ML estimates for materials that may not exist (not first-principles results):

ML-r²SCAN predicts that monoclinic Au5Ag5Ru2 (C2/m) has a reflectivity for light of wavelength 633 nm of 66.8 %.

ML-r²SCAN predicts that monoclinic Gd2BNi2 (C2/m) has a reflectivity for light of wavelength 633 nm of 53.8 %.

ML-r²SCAN gives tetragonal Al5Ru6Ge (P-4m2) a reflectivity for light of wavelength 633 nm of 35.9 %.

ML-r²SCAN gives orthorhombic ZnRhCa (Pnma) a reflectivity for light of wavelength 633 nm of 57.1 %.

ML-r²SCAN gives cubic TiPt3 (Pm-3n) a reflectivity for light of wavelength 633 nm of 61.1 %.

ML-r²SCAN predicts that tetragonal Sn2Al4PtCa2 (P4/mmm) has a reflectivity for light of wavelength 633 nm of 51.0 %.

ML-r²SCAN gives monoclinic SnIrBa (C2/m) a reflectivity for light of wavelength 633 nm of 46.5 %.

ML-r²SCAN predicts that hexagonal SnAu2Ba2P (P-6m2) has a reflectivity for light of wavelength 633 nm of 44.0 %.